Zr₄Ag₃As₈ (P-4m2, tetragonal)
functional: ML-DFT (r2SCAN)
stiffness matrix element C33: 153 GPa

Rh₂ZnGa (P2/m, monoclinic)
functional: ML-DFT (r2SCAN)
stiffness matrix element C33: 333 GPa

HfCoSb2 (P-3m1)
functional: ML-DFT (r2SCAN)
stiffness matrix element C33: 173 GPa

Cu₂Ga₃ (Fdd2, orthorhombic)
functional: ML-DFT (r2SCAN)
stiffness matrix element C33: 151 GPa

ZrCoSi₃ (Pbcm, orthorhombic)
functional: ML-DFT (r2SCAN)
stiffness matrix element C33: 298 GPa

Mg6FePd2 (P4/mnc)
functional: ML-DFT (r2SCAN)
stiffness matrix element C33: 88 GPa

La₄PtZn₃ (P4/mmm, tetragonal)
functional: ML-DFT (r2SCAN)
stiffness matrix element C33: 80 GPa

Ni8RhPt2 (C2/m)
functional: ML-DFT (r2SCAN)
stiffness matrix element C33: 356 GPa

RbCr₅S₈ (C2/m, monoclinic)
functional: ML-DFT (r2SCAN)
stiffness matrix element C33: 116 GPa

V₃Zn₅ (Cmmm, orthorhombic)
functional: ML-DFT (r2SCAN)
stiffness matrix element C33: 163 GPa

Ce₂Pd₄GaAl₃ (P-4m2, tetragonal)
functional: ML-DFT (r2SCAN)
stiffness matrix element C33: 125 GPa

MnCoMg (Cmcm, orthorhombic)
functional: ML-DFT (r2SCAN)
stiffness matrix element C33: 154 GPa

TeSr₂Zn₃ (P4/mmm, tetragonal)
functional: ML-DFT (r2SCAN)
stiffness matrix element C33: 62 GPa

InMgHgF7 (P21/c)
functional: ML-r2SCAN+U
stiffness matrix element C33: 109 GPa

Ca₂MgAu₃Pt₄ (P-4m2, tetragonal)
functional: ML-DFT (r2SCAN)
stiffness matrix element C33: 174 GPa

ZnSiSb₂Pd₃Rh₄ (P-3m1, trigonal)
functional: ML-DFT (r2SCAN)
stiffness matrix element C33: 234 GPa

NaSc(OH)₄ (P2₁/c, monoclinic)
functional: ML-r2SCAN+rVV10
stiffness matrix element C33: 73 GPa

NiSnO₂ (P1, triclinic)
functional: ML-r2SCAN+U
stiffness matrix element C33: 108 GPa

CsBiO₃ (P6₃/mmc, hexagonal)
functional: ML-DFT (r2SCAN)
stiffness matrix element C33: 132 GPa

Na₂U₂CO₈F₂ (I4₁/amd, tetragonal)
functional: ML-DFT (r2SCAN)
stiffness matrix element C33: 107 GPa

LaNO3 (R-3c)
functional: ML-DFT (r2SCAN)
stiffness matrix element C33: 125 GPa

Ca₄TaGa₂Si₃C (I-4m2, tetragonal)
functional: ML-DFT (r2SCAN)
stiffness matrix element C33: 116 GPa

Sr₂SbP₆Pd₉ (P4₁, tetragonal)
functional: ML-DFT (r2SCAN)
stiffness matrix element C33: 176 GPa

CaAu(BF4)F6 (P3)
functional: ML-r2SCAN+rVV10
stiffness matrix element C33: 35 GPa